1. Ti2NiOsSb2 (space group I-42d): ML-r²SCAN shifted to the HSE06 gap real part of the complex refractive index at 589 nm 5.63
2. Ta3Cr3N (space group Fd-3m): ML-r2SCAN (remark: probably metallic, and in good metals electrons carry most of the heat) κ_min 1.23 W m⁻¹ K⁻¹
3. Sr3Al3SbSi2O14 (space group P321): ML-r2SCAN hole DOS mass mdh 9.2 m₀
4. Gd6Al2CrNi2S15 (space group P63): ML-r²SCAN and HSE06 second-order elastic constant C11 122 GPa